Machine-learning estimates for known or invented materials (not calculations)

| Formula | Space group | Functional | Remark | Result |
|---|---|---|---|---|
| Co2CuTe | P4mm | ML-r2SCAN meta-GGA | - | ΔEf 0.10 eV per atom |
| two-layer RbTe slab | - | ML-r2SCAN+rVV10 | this method failed a lab check | interlayer separation energy 0.261 J/m2 |